Estimates, from a fitted model

Dy2MnNiSe6 possesses an ML-estimated linear thermal expansion coefficient of 13.3 10⁻⁶ K⁻¹.